Machine-learning estimates, not calculations

[ML-DFT-HSE06] 4H-SiC (space group P63mc), Ag on Si's site next to Nb on C's site: binding energy (positive if they attract) (between neutral defects) = 3.99 eV